Estimated by a model fitted to DFT

Formula  Functional  Work per unit area to separate the interface into two free surfaces [J m-2]
rhombohedral Bi (0001) on top of cubic YAg (111)  ML-estimated r2SCAN+rVV10  1.8
P4/mmm TiAl(001) on Fd-3m ZrW2(111)  ML-estimated r2SCAN+rVV10  5.76